Values estimated by a neural network for materials that may not exist

When Ba2Hf5O18OsRa4 [P-3m1, no. 164] is calculated with ML-DFT (r2SCAN), the static k value is 37.4. When Bi2BrDyO4 [P4/mmm, no. 123] is calculated with ML-DFT (r2SCAN), the static k value is 23.7. We ran ML-DFT (r2SCAN) on FN3O2S [Cc, no. 9] and found that its static k value is 3.70. We ran ML-r2SCAN and r2SCAN+rVV10 on MgHg2Se3 [Cmc21] and found that its static k value is 14.4. We ran ML-DFT (r2SCAN) on antiperovskite INa3O and found that its static k value is 8.9. We ran ML-HSE06+D3 on S2Te [Fddd, no. 70] and found that its static k value is 15.4. When N2RbTa [I-42d, no. 122] is calculated with ML-B3LYP, the static k value is 12.5. When O12Ra2SiTeZr2 [P6_3, no. 173] is calculated with ML-DFT (r2SCAN), the static k value is 12.7. We ran ML-r2SCAN+rVV10 on K2ZrAs2 [Ibam] and found that its static k value is 12.2. We ran ML-DFT (r2SCAN) on AsOF [Pna21] and found that its static k value is 5.58. We ran ML-r2SCAN+U and PBEsol+U on O24VZr11 [P1, no. 1] and found that its static k value is 22.6. When AgMg2Se4V [P-42m, no. 111] is calculated with ML-DFT (r2SCAN), the static k value is 7.4. We ran ML-DFT (r2SCAN) on BaGe2O5 [Cmce, no. 64] and found that its static k value is 13.5. We ran ML-DFT (r2SCAN) on FrInO8Se2 [P-3, no. 147] and found that its static k value is 6.6. We ran ML-DFT (r2SCAN) on OTeZr [P4/nmm, no. 129] and found that its static k value is 20.2. When Rb2Pt(CO3)2 [C2/m] is calculated with ML-hybrid DFT (HSE06), the static k value is 5.51.